Machine-learning estimates, not calculations

With ML-r2SCAN+rVV10, we obtain for Zr3AlN (001) on top of Ti2AlN (10-10) a work of separation of 2.22 J/m².

Calculations on I4/mmm MoSi2(001) on R-3m BaNiF6(10-10) with ML-r2SCAN+rVV10 (remark: this method failed a lab check: work of separation) yield a work of separation of 2.91 J/m².

With ML-r2SCAN+rVV10, we obtain for CoGe2 (111) on top of ZrTe2 (0001) a work of separation of 0.5 J/m².

Calculations on Ti2AlN (0001) on top of ZrNi3 (0001) with ML-r2SCAN+rVV10 yield a work of separation of 4.68 J/m².

Calculations on Nb2Se (001) on top of Ag (110) with ML-r2SCAN+rVV10 yield a work of separation of 1.21 J/m².

Calculations on La2TiO5 (001) on top of LiZnP (110) with ML-r2SCAN+rVV10 yield a work of separation of 1.4 J/m².

Calculations on Pd (111) on top of LaAsTe (100) with ML-r2SCAN+rVV10 (remark: this method failed a lab check: work of separation) yield a work of separation of 2.18 J/m².

With ML-r2SCAN+rVV10, we obtain for C2/m Ga2O3(100) on P-4m2 AlGaAs2(100) [zincblende (110)] a work of separation of 0.63 J/m².

With ML-r2SCAN+rVV10, we obtain for I4/mcm CoSn2(101) on P-31m Ta2N(10-10) a work of separation of 2.67 J/m².

Calculations on Pb (111) bonded to CeO2 (111) with ML-r2SCAN+rVV10 (remark: this method failed a lab check: a work of adhesion's change between two substrates) yield a work of separation of 0.69 J/m².

With ML-r2SCAN+rVV10, we obtain for TiRu (100) on top of SrTiO3 (110) (remark: this method failed a lab check: work of separation) a work of separation of 2.55 J/m².

Calculations on SrPd5 (0001) on top of Ta2C (01-11) with ML-r2SCAN+rVV10 yield a work of separation of 4.2 J/m².